Neural-network predictions for materials that may not exist

ZnMoO4 (P2/c), (010) surface, from the bulk band edges | ML-r²SCAN | ionization energy 7.35 eV